Properties predicted by machine learning for real and hypothetical materials (not simulated directly):

Formula; Space group; System; Theory; Site-exchange energy for two neighboring atoms [eV]
orthorhombic BaTlF5; Pbcm; interchange of one Tl atom and one Ba atom, charge: 0; ML-DFT-r2SCAN; 1.98
AlLaPtGe2; C2/m; Al and La on each other's sites, charge: 0; ML-DFT-r2SCAN; 2.70